Learned estimates of DFT results for real and hypothetical materials (not first-principles results).

Calculations on RbBaLaO4 (space group I4mm) with ML-DFT-r2SCAN yield an E_f of -2.50 eV per atom.

Calculations on AgCu15P16N32 (space group P-3m1) with ML-DFT-r2SCAN yield an E_f of -0.22 eV per atom.

Calculations on InGa5N4 (space group P3m1) with ML-DFT-r2SCAN yield an E_f of -0.41 eV per atom.

With ML-DFT-r2SCAN, we obtain for Fe4ZnGa (space group C2/m) an E_f of -0.04 eV per atom.

Calculations on Al8BC5 (space group R-3m) with ML-r2SCAN+rVV10 yield an E_f of -0.10 eV per atom.

With ML-DFT-r2SCAN, we obtain for Cd6Si5Cu12 (space group P-3) an E_f of 0.01 eV per atom.

With ML-r2SCAN+rVV10, we obtain for K9Tl6Sb5Br30 (space group P4/nnc) an E_f of -1.21 eV per atom.

Calculations on CoNi3 (space group P63/mmc) with ML-DFT-r2SCAN yield an E_f of 0.03 eV per atom.